an ML model of a dielectric-dependent hybrid with spin–orbit coupling predicts that the interface of β-AlGaO3 with β-(In0.125Ga0.875)2O3, pseudomorphic on β-Al1.25In0.25Ga0.5O3(001) (remark: this method failed a lab check) has a conduction band offset of β-In0.25Ga1.75O3 with respect to β-AlGaO3 of -1.14 eV.
an ML model of a dielectric-dependent hybrid with spin–orbit coupling gives the interface of CaZrO3 with Ba0.5Sr0.5HfO3, pseudomorphic on SrTiO3(001) (remark: this method failed a lab check) a conduction band offset of Ba0.5Sr0.5HfO3 with respect to CaZrO3 of -0.30 eV.
an ML model of a dielectric-dependent hybrid with spin–orbit coupling predicts that the interface of β-(Al0.25Ga0.75)2O3 with β-Al0.5In0.25Ga1.25O3, pseudomorphic on β-Al0.5Ga1.5O3(010) (remark: this method failed a lab check) has a conduction band offset of β-Al0.5In0.25Ga1.25O3 with respect to β-Al0.5Ga1.5O3 of -0.30 eV.
an ML model of a dielectric-dependent hybrid with spin–orbit coupling gives the interface of CaSn0.75Ge0.25O3 with Y0.5Bi0.5ScO3, pseudomorphic on SrTiO3(001) (remark: this method failed a lab check) a conduction band offset of Y0.5Bi0.5ScO3 with respect to CaSn0.75Ge0.25O3 of 1.06 eV.
an ML model of a dielectric-dependent hybrid with spin–orbit coupling predicts that the interface of La0.5Y0.5Al0.25Ga0.75O3 with NaSbO3, pseudomorphic on KNb0.75Sb0.25O3(001) (remark: this method failed a lab check) has a conduction band offset of NaSbO3 with respect to La0.5Y0.5Al0.25Ga0.75O3 of -3.59 eV.
an ML model of a dielectric-dependent hybrid with spin–orbit coupling predicts that the interface of β-Ga2O3 with β-AlGaO3, pseudomorphic on β-Al1.5Ga0.5O3(−201) (remark: this method failed a lab check) has a conduction band offset of β-AlGaO3 with respect to β-Ga2O3 of 0.94 eV.
an ML model of a dielectric-dependent hybrid with spin–orbit coupling predicts that the interface of β-AlGaO3 with β-(Al0.75In0.25)2O3, pseudomorphic on β-Al1.5Ga0.5O3(010) (remark: this method failed a lab check) has a conduction band offset of β-Al1.5In0.5O3 with respect to β-AlGaO3 of -0.45 eV.
an ML model of a dielectric-dependent hybrid with spin–orbit coupling gives the interface of SrZr0.5Sn0.5O3 with CaSnO3, pseudomorphic on SrTiO3(001) (remark: this method failed a lab check) a conduction band offset of CaSnO3 with respect to SrZr0.5Sn0.5O3 of -1.96 eV.
an ML model of a dielectric-dependent hybrid with spin–orbit coupling predicts that the interface of K0.5Ag0.5SbO3 with Ba0.5Sr0.5HfO3, pseudomorphic on Ba0.5Pb0.5ZrO3(001) (remark: this method failed a lab check) has a conduction band offset of Ba0.5Sr0.5HfO3 with respect to K0.5Ag0.5SbO3 of 3.95 eV.
an ML model of a dielectric-dependent hybrid with spin–orbit coupling predicts that the interface of KNbO3 with LaAlO3, pseudomorphic on BaZrO3(001) (remark: this method failed a lab check) has a conduction band offset of LaAlO3 with respect to KNbO3 of 1.93 eV.
an ML model of a dielectric-dependent hybrid with spin–orbit coupling gives Sr0.5Pb0.5Hf0.25Sn0.75O3/SrSn0.5Ti0.5O3 on AgNbO3(001) (remark: this method failed a lab check) a conduction band offset of SrSn0.5Ti0.5O3 with respect to Sr0.5Pb0.5Hf0.25Sn0.75O3 of 0.18 eV.
an ML model of a dielectric-dependent hybrid with spin–orbit coupling gives the interface of β-(In0.25Ga0.75)2O3 with β-Al0.5In0.25Ga1.25O3, pseudomorphic on β-Al0.5Ga1.5O3(001) (remark: this method failed a lab check) a conduction band offset of β-Al0.5In0.25Ga1.25O3 with respect to β-In0.5Ga1.5O3 of 0.57 eV.
an ML model of a dielectric-dependent hybrid with spin–orbit coupling gives the interface of Ba0.5Ca0.5Hf0.25Sn0.75O3 with Ba0.5Pb0.5TiO3, pseudomorphic on KNbO3(001) (remark: this method failed a lab check) a conduction band offset of Ba0.5Pb0.5TiO3 with respect to Ba0.5Ca0.5Hf0.25Sn0.75O3 of -1.16 eV.
an ML model of a dielectric-dependent hybrid with spin–orbit coupling gives the interface of Sr0.5Ca0.5SnO3 with LaAl0.5In0.5O3, pseudomorphic on LaScO3(001) (remark: this method failed a lab check) a conduction band offset of LaAl0.5In0.5O3 with respect to Sr0.5Ca0.5SnO3 of 2.32 eV.
an ML model of a dielectric-dependent hybrid with spin–orbit coupling gives the interface of β-Ga2O3 with β-(Al0.625Ga0.375)2O3, pseudomorphic on β-Ga2O3(001) (remark: this method failed a lab check) a conduction band offset of β-Al1.25Ga0.75O3 with respect to β-Ga2O3 of 1.09 eV.
an ML model of a dielectric-dependent hybrid with spin–orbit coupling gives the interface of KNbO3 with Ba0.5Sr0.5TiO3, pseudomorphic on YScO3(001) (remark: this method failed a lab check) a conduction band offset of Ba0.5Sr0.5TiO3 with respect to KNbO3 of 0.56 eV.
an ML model of a dielectric-dependent hybrid with spin–orbit coupling predicts that the interface of Ba0.5Pb0.5Hf0.75Ge0.25O3 with KTaO3, pseudomorphic on BaTiO3(001) (remark: this method failed a lab check) has a conduction band offset of KTaO3 with respect to Ba0.5Pb0.5Hf0.75Ge0.25O3 of -1.12 eV.
an ML model of a dielectric-dependent hybrid with spin–orbit coupling gives the interface of PbTiO3 with Ba0.5Ca0.5SnO3, pseudomorphic on NdScO3(001) (remark: this method failed a lab check) a conduction band offset of Ba0.5Ca0.5SnO3 with respect to PbTiO3 of -0.01 eV.
an ML model of a dielectric-dependent hybrid with spin–orbit coupling gives the interface of PbTiO3 with Ba0.5Sr0.5TiO3, pseudomorphic on PrScO3(001) (remark: this method failed a lab check) a conduction band offset of Ba0.5Sr0.5TiO3 with respect to PbTiO3 of 0.06 eV.
an ML model of a dielectric-dependent hybrid with spin–orbit coupling gives BiGaO3/PbTi0.25Ge0.75O3 on SrTiO3(001) (remark: this method failed a lab check) a conduction band offset of PbTi0.25Ge0.75O3 with respect to BiGaO3 of -0.43 eV.
an ML model of a dielectric-dependent hybrid with spin–orbit coupling gives CaZrO3/LaAl0.5Ga0.5O3 on LaAlO3(001) (remark: this method failed a lab check) a conduction band offset of LaAl0.5Ga0.5O3 with respect to CaZrO3 of -0.12 eV.
an ML model of a dielectric-dependent hybrid with spin–orbit coupling gives the interface of LaScO3 with K0.5Ag0.5Ta0.5Sb0.5O3, pseudomorphic on SrTiO3(001) (remark: this method failed a lab check) a conduction band offset of K0.5Ag0.5Ta0.5Sb0.5O3 with respect to LaScO3 of -1.67 eV.
an ML model of a dielectric-dependent hybrid with spin–orbit coupling gives the interface of KNbO3 with Ba0.5Ca0.5TiO3, pseudomorphic on KTaO3(001) (remark: this method failed a lab check) a conduction band offset of Ba0.5Ca0.5TiO3 with respect to KNbO3 of 0.55 eV.
an ML model of a dielectric-dependent hybrid with spin–orbit coupling gives the interface of β-Al0.5In0.5GaO3 with β-(Al0.375Ga0.625)2O3, pseudomorphic on β-Al1.25In0.25Ga0.5O3(001) (remark: this method failed a lab check) a conduction band offset of β-Al0.75Ga1.25O3 with respect to β-Al0.5In0.5GaO3 of 0.75 eV.
an ML model of a dielectric-dependent hybrid with spin–orbit coupling gives the interface of PbSn0.5Ti0.5O3 with PbZr0.25Ti0.75O3, pseudomorphic on Ba0.5Pb0.5TiO3(001) (remark: this method failed a lab check) a conduction band offset of PbZr0.25Ti0.75O3 with respect to PbSn0.5Ti0.5O3 of -0.48 eV.
an ML model of a dielectric-dependent hybrid with spin–orbit coupling gives the interface of PbZr0.25Ti0.75O3 with LaScO3, pseudomorphic on KTa0.25Nb0.75O3(001) (remark: this method failed a lab check) a conduction band offset of LaScO3 with respect to PbZr0.25Ti0.75O3 of 2.82 eV.
an ML model of a dielectric-dependent hybrid with spin–orbit coupling gives the interface of KNb0.75Sb0.25O3 with KTaO3, pseudomorphic on BiInO3(001) (remark: this method failed a lab check) a conduction band offset of KTaO3 with respect to KNb0.75Sb0.25O3 of 0.53 eV.
an ML model of a dielectric-dependent hybrid with spin–orbit coupling predicts that the interface of β-AlIn0.5Ga0.5O3 with β-(Al0.25Ga0.75)2O3, pseudomorphic on β-Ga2O3(010) (remark: this method failed a lab check) has a conduction band offset of β-Al0.5Ga1.5O3 with respect to β-AlIn0.5Ga0.5O3 of 0.44 eV.
an ML model of a dielectric-dependent hybrid with spin–orbit coupling predicts that β-Al0.5In0.5GaO3/β-AlIn0.5Ga0.5O3 on β-Ga2O3(−201) (remark: this method failed a lab check) has a conduction band offset of β-AlIn0.5Ga0.5O3 with respect to β-Al0.5In0.5GaO3 of 0.20 eV.
an ML model of a dielectric-dependent hybrid with spin–orbit coupling predicts that the interface of BiGaO3 with Sr0.5Pb0.5Sn0.25Ti0.75O3, pseudomorphic on Ba0.5Pb0.5SnO3(001) (remark: this method failed a lab check) has a conduction band offset of Sr0.5Pb0.5Sn0.25Ti0.75O3 with respect to BiGaO3 of -0.10 eV.
an ML model of a dielectric-dependent hybrid with spin–orbit coupling predicts that the interface of NaTaO3 with SrHfO3, pseudomorphic on BaTiO3(001) (remark: this method failed a lab check) has a conduction band offset of SrHfO3 with respect to NaTaO3 of 1.98 eV.
an ML model of a dielectric-dependent hybrid with spin–orbit coupling predicts that the interface of SrHf0.75Ti0.25O3 with LaScO3, pseudomorphic on BaZr0.75Ti0.25O3(001) (remark: this method failed a lab check) has a conduction band offset of LaScO3 with respect to SrHf0.75Ti0.25O3 of 1.46 eV.